Surrogate-model predictions for known or invented materials (not first-principles results).

triclinic BaSi7P10 (P1), V_P / ML-hybrid DFT (HSE06) (remark: further charges may be stable) / transition level ε(0/−) measured from the VBM 1.16 eV
tetragonal La2Sc2NMg2 (I4/mmm) / ML-DFT (r2SCAN) / ħω_p 2.56 eV
triclinic Be3Sn4Sb2 (P-1), (010) surface plane / ML-DFT-PBEsol / work function φ 4.44 eV
Mo9Au2Pt (C2/m) / ML-DFT-PBEsol / compression modulus 261 GPa